Machine-learning estimates, not calculations

ZnSe, +2 state of interstitial Re, zinc-blende
functional: estimated r2SCAN
migration barrier: 1.11 eV

quartz-type GeO2, K substituting for Ge next to N at an O site
functional: surrogate HSE06
remark: shallow levels aren't counted
transition level for -1/-2 relative to the VBM: 3.44 eV

3C-SiC, Sb_C-Cu_i complex
functional: ML-HSE06
binding energy of the neutral pair: 0.79 eV

cubic In2O3, complex of a C atom occupying an In site and a N atom occupying an O site
functional: ML-estimated HSE06
E_B (neutral): 2.2 eV

rhombohedral LaAlO3 (R-3c), nearest-neighbour pair of the Ge_La substitutional defect and the Fe-on-Al substitution
functional: ML-predicted HSE06
remark: shallow levels aren't counted
ε(-2/-4) − E_V: 5.05 eV

monoclinic HfO2 (P21/c), complex of one H atom in an interstitial position and substitutional Mn on the Hf site at nearest-neighbour separation
functional: surrogate HSE06
remark: shallow levels aren't counted
E(+1/0) − E_VBM: 1.45 eV

Hf0.5Zr0.5O2 in hafnia's polar orthorhombic form, with Hf and Zr in alternate (001) planes, C on Zr's site next to In on Hf's site
functional: ML-HSE06
remark: shallow levels aren't counted
transition level for 0/-1 relative to the VBM: 1.16 eV

MgO (Fm-3m), Li on Mg's site next to Te on O's site
functional: surrogate HSE06
remark: shallow levels aren't counted
transition level below conduction band (+5/+3): 6.27 eV

InGaZnO4 (P2/m), vacancy left by a missing In atom directly beside the Si_O substitutional defect, an ordered alloy
functional: ML-predicted HSE06
remark: shallow levels aren't counted
+3/+2 level, VBM-referenced: 1.81 eV

tungstenite (WS2) (P63/mmc), substitutional Be on the W site in the first coordination shell of the Si-on-S substitution
functional: surrogate HSE06
remark: shallow levels aren't counted
E(-1/-2) − E_VBM: 1.26 eV

hexagonal La2O3, C on O's site next to C on O's site
functional: surrogate HSE06
binding energy (positive if they attract) (C_O(+2) + C_O(+2) → C_O–C_O(+4)): 3.34 eV

ZrO2 (P21/c), Zn migration by the vacancy mechanism, monoclinic, on Zr's site, paired with a vacancy of Zr, charge -6
functional: ML-predicted HSE06
migration barrier: 2.15 eV